# Estimates from a network trained on simulations (not first-principles results)

compound  symmetry  system  functional  remark  result
CdxMg1−xS (x = 0.0625)/MgS1−xSex (x = 0.125) heterojunction, pseudomorphic on Si0.6875Ge0.3125(001)  -  -  ML-HSE06 with spin–orbit coupling  this method failed a lab check  valence-band edge of Cd0.0625Mg0.9375S above that of MgS0.875Se0.125 -0.16 eV
P-3m1 Cs2PtC2(10-10)/I-42d CuGaS2(110)  -  -  ML-r2SCAN+rVV10  this method failed a lab check  separation work 0.31 J/m²
triclinic LiCaMgAlS4  P-1, #2  temp. 300 K  ML-r²SCAN  -  lattice thermal conductivity without isotope scattering 3.06 W/mK
tetragonal Ca5Mg4Al  P4/mmm, #123  (Al_Mg + Mg_Al) defect complex, charge: 0  ML-r²SCAN  -  formation energy of a close antisite pair -0.03 eV
orthorhombic Ba2NiSn3  Fmmm, #69  -  ML-r2SCAN+rVV10  -  K0 45.0 GPa
I-42m Ag2ZnSnS4(103) covered by Fm-3m NaCl(100)  -  -  ML-r2SCAN+rVV10 with HSE06 band edges  -  valence-band edge of NaCl above that of Ag2ZnSnS4 -2.26 eV
monoclinic Y3AuGe3 (001)  C2/m, #12  -  ML-RPBE  -  Ead of S using RPBE -1.88 eV
amorphous Ta72Sc11Hf10Zr7 oxide  -  -  ML-r²SCAN  a learned potential made the glass  static dielectric constant 19.0